Machine-learning estimates, not calculations

bixbyite indium sesquioxide, platinum interstitial migration, net charge 0 by estimated HSE06 hybrid DFT -> migration barrier 1.44 eV
Al2O3 in C2/m, Br migration by the vacancy mechanism, θ-phase, on O's site, paired with a vacancy of O, charge +1 by ML-predicted r2SCAN meta-GGA -> migration barrier 4.32 eV
ZrO2 in P42/nmc, K migration by the interstitial mechanism, tetragonal, charge +1 by ML-r2SCAN meta-GGA -> migration barrier 1.42 eV
ZnS in F-43m, Mo migration by the interstitial mechanism, zinc-blende, charge +2 by surrogate HSE06 hybrid DFT -> migration barrier 1.1 eV
cuprite dicopper oxide, phosphorus interstitial migration, singly positive by surrogate HSE06 hybrid DFT -> migration barrier 0.82 eV
ZnTe in F-43m, Pd migration by the interstitial mechanism, zinc-blende, charge 0 by ML-predicted HSE06 hybrid DFT -> migration barrier 0.4 eV
3C-carborundum, silicon-vacancy-assisted migration of silicon-site manganese, doubly negative by surrogate r2SCAN meta-GGA -> migration barrier 3.75 eV
GaAs in F-43m, Li migration by the vacancy mechanism, zinc-blende, on Ga's site, paired with a vacancy of Ga, charge -5 by ML-estimated HSE06 hybrid DFT -> migration barrier 1.77 eV